According to ML-r2SCAN meta-GGA, the PtIr3Cr4Na4O16 (10-2) surface in P2_1/m has an ionization potential of 3.7 eV.